Surrogate-model predictions

- R-3m CuCrO2(1-102) on P63/mmc BN(0001): estimated r²SCAN+rVV10 work per unit area to separate the interface into two free surfaces 0.46 J m⁻²
- Fm-3m PtIn2(111) covered by Fm-3m PaN(111): estimated r²SCAN+rVV10 work per unit area to separate the interface into two free surfaces 2.54 J m⁻²
- I4/mmm Na4OI2(001) covered by P41212 TeO2(101): estimated r²SCAN+rVV10 work per unit area to separate the interface into two free surfaces 0.45 J m⁻²
- Pm-3m PrB6(111) covered by Pm-3m YPt3(111): estimated r²SCAN+rVV10 work per unit area to separate the interface into two free surfaces 3.47 J m⁻²
- Fm-3m Cu(110) covered by I4/mcm Ta2B(101): estimated r²SCAN+rVV10 work per unit area to separate the interface into two free surfaces 4.04 J m⁻²
- Fm-3m HoTe(100) covered by Fm-3m Rh(111): estimated r²SCAN+rVV10 work per unit area to separate the interface into two free surfaces 2.84 J m⁻²
- Cmcm HfGe2(001) covered by Ibam Ti6Ge5(110): estimated r²SCAN+rVV10 work per unit area to separate the interface into two free surfaces 2.56 J m⁻²
- I4/mmm OsAl2(001) covered by Fm-3m HfC(100): estimated r²SCAN+rVV10 (remark: this method failed a lab check: work of separation) work per unit area to separate the interface into two free surfaces 4.27 J m⁻²
- P63/mmc Ti2AlC(0001) covered by P63/mmc Ti(0001): estimated r²SCAN+rVV10 work per unit area to separate the interface into two free surfaces 4.34 J m⁻²
- Fm-3m Rb2O(111) covered by Fm-3m NaCl(100): estimated r²SCAN+rVV10 work per unit area to separate the interface into two free surfaces 0.22 J m⁻²
- Fd-3m LaPt2(100) covered by Fm-3m Au(111): estimated r²SCAN+rVV10 work per unit area to separate the interface into two free surfaces 2.44 J m⁻²
- P63cm YInO3(10-10) covered by Im-3m W(100): estimated r²SCAN+rVV10 (remark: this method failed a lab check: work of separation) work per unit area to separate the interface into two free surfaces 2.97 J m⁻²